Surrogate-model predictions

1. diamond cubic Si (Fd-3m), In on Si's site next to Zn on Si's site: estimated DFT-HSE06 Eb (isolated defects minus complex) for In_{Si}⁻ + Zn_{Si}⁰ ⇌ (In_{Si}–Zn_{Si})⁻ 1.09 eV
2. 2H-MoS2, pair made of Be in an interstitial position and a Ga-for-Mo substitution: estimated DFT-HSE06 Eb (isolated defects minus complex) for neutral defects 3.52 eV
3. zinc blende ZnSe (F-43m, #216), pair made of a P-for-Se substitution and a Fe-for-Zn substitution: ML-predicted DFT-HSE06 Eb (isolated defects minus complex) for Fe_{Zn}⁺ + P_{Se}⁰ ⇌ (Fe_{Zn}–P_{Se})⁺ 0.75 eV
4. cubic Y2O3, pair made of a Sn-for-Y substitution and a C-for-Y substitution: ML-estimated DFT-HSE06 Eb (isolated defects minus complex) for C_{Y}²⁺ + Sn_{Y}⁺ ⇌ (C_{Y}–Sn_{Y})³⁺ 0.49 eV